Estimated by a model fitted to DFT

According to surrogate HSE06, vacancy-assisted Cl on O sites (with V_O) in the +3 charge state in ZrO2 (tetragonal) has an activation energy for migration of 1.39 eV.
At the surrogate HSE06 level, Ta interstitial carrying total charge +2 in 3C-SiC shows a migration barrier of 1.85 eV.